Every entry in this file is a machine-learned estimate of what the listed functional would return, not a calculated or measured result. Some random noise has been added.

Modelling Be occupying one Si site at the buried interface of NbGe2-covered Si (111) (remark: an idealized interface) with ML-predicted r2SCAN, one finds that the solute segregation energy (energy with the dopant at its preferred interface site less that with it in the semiconductor) is -1.6 eV.
The predicted binding energy (positive if they attract) (between neutral defects) for a vacancy of Ga next to Pd on Ga's site in zinc-blende GaP (F-43m), using ML-predicted HSE06, is 0.15 eV.
In the case of an interstitial N atom at the interface of LaGe on Si (110) (remark: an idealized interface), the best-site segregation energy (interface minus semiconductor interior) from ML-predicted r2SCAN is about -2.3 eV.
We report the ML-predicted HSE06 binding energy (positive if they attract) (between neutral defects) for Fe on Ga's site next to interstitial Zn in β-Ga2O3 (C2/m) as 0.7 eV.
At the ML-predicted HSE06 level, the E_bind (neutral pair from neutral constituents, energy cost of separating the pair) for a nearest-neighbor Alᵢ–Hf_Ti pair in anatase TiO₂ is about 0.46 eV.
If ML-predicted HSE06 is used for a defect pair of molybdenum at a substitutional site and gallium at a substitutional site in α-Ge, the resulting Eb (energy released on pairing) for neutral defects is -0.22 eV.
The association energy (neutral pair from neutral constituents, positive means attraction) that ML-predicted HSE06 assigns to the (Cu(i)–Cd(Si)) defect complex in diamond cubic silicon is 1.6 eV.
With exchange and correlation described by ML-predicted HSE06, the binding energy (neutral pair from neutral constituents, energy released on pairing) for the In(Si)–N(Ge) center in zincblende Si0.5Ge0.5 (#216, ordered alloy) is about 2.41 eV.
For the nitrogen–phosphorus complex (N_{i}–P_{As}) in GaAs (gallium arsenide), the binding energy (positive means attraction) for neutral pair from neutral constituents at the ML-predicted HSE06 level of theory is 1.09 eV.
What does ML-predicted r2SCAN give for the segregation energy of N on a host lattice site at the interface that Si (001) forms with Tl (remark: an idealized interface)? -1.8 eV.
Our ML-predicted r2SCAN estimate of the dopant segregation energy for Pt at an interstitial site at the TaC/Si (001) interface (remark: an idealized interface) is -2.6 eV.
